Estimated by a model fitted to DFT

surrogate HSE06 gives F at a N site next to a Re atom occupying a Ga site in wurtzite GaN (remark: shallow levels aren't counted) a E(+2/+1) − E_VBM of 1.92 eV.

estimated HSE06 gives Cd substituting for Si adjacent to substitutional F on the O site in alpha-quartz SiO2 (remark: shallow levels aren't counted) a thermodynamic -1/-3 level above the valence band of 7.45 eV.

estimated HSE06 gives the C_O-F_O pair in cubic Y2O3 (remark: shallow levels aren't counted) a transition level above valence band (+2/+1) of 2.87 eV.

ML-HSE06 gives the first-neighbour pair formed by the F_i defect and S occupying one Si site in 4H-SiC (remark: shallow levels aren't counted) a transition level above valence band (0/-1) of 2.63 eV.